These calculated values have been blurred a little, so none is exact.

Next is a (21-30) grain boundary in Ru with O in hole 1, where approximate r2SCAN (Ansatz, on a learned potential's structure, mesh ang: 48) puts the segregation energy per defect at about -2.51 eV.
Using approximate HSE06 + SOC, we find that the electron barrier from the first layer into the second for the junction between GaP and GaAs0.0625P0.875Sb0.0625 grown on GaP(001) is 0.12 eV.
For reference, the approximate DFT-r2SCAN migration barrier (in all three dimensions) for diffusion of the Mg_In-V_In complex in indium phosphide (InP) (q=-4) (remark: The guest and the vacancy have formal charges of one sign, so they may repel, and be kept together only by the definition; In r2SCAN a form with the empty site further from the guest, or the host further rearranged, lies up to 0.2 eV below the lowest compact form) is about 1.80 eV.
We report the approximate r2SCAN+rVV10 with HSE06 band edges electron barrier from the lower sheet into the upper for the Sb2Te3/WSi2N4 vdW heterojunction as -1.67 eV.
When the B-doped a-Hf0.50Si0.50/Si contact (sample 3, dopant on Si site 1 in the film, coordination 3 Hf + 2 Si) is treated with approximate HSE06 + SOC, the shift of the electron barrier is 0.17 eV.
Using approximate r2SCAN (VASP, relaxed), we find that the shift of the electron barrier for sample 10 of the junction between Si0.5Ge0.5 and amorphous Ti0.50(Si,Ge)0.50 with As in place of Ge (atomic layer 2, site 4, first coordination shell: 2 Ti, 2 Ge, 1 Si) is about -0.2 eV.
For rhombohedral LaSb5O12(10-14)/rhombohedral GeTe(11-20), the approximate r2SCAN+rVV10 with HSE06 band edges valence offset (film less substrate) is about -4.04 eV.
Modelling F_O-Ti_Hf in monoclinic hafnium zirconium oxide (HfZrO4) (Pc, an ordered alloy) with approximate DFT-HSE06, one finds that the transition level above valence band (0/-1) is about 4.8 eV.
